Crystal, Symmetry, System, Theory, Result
Ga₆SrTe₁₀, No. 5, -, ML-r2SCAN+rVV10 shifted to the HSE06 gap, Δn (long-wavelength limit) 0.08
KAgScBr5, C2/c, -, ML-r2SCAN+rVV10 shifted to the HSE06 gap, Δn (long-wavelength limit) 0.05
C₂In₂Sr, No. 164, at 300 K, ML-DFT (r2SCAN), median group velocity of heat-carrying phonons 2.6 km s⁻¹
Mo₃Nb₂Ni₉O₂₁, No. 11, -, ML-r2SCAN+U, stiffness matrix element C13 127 GPa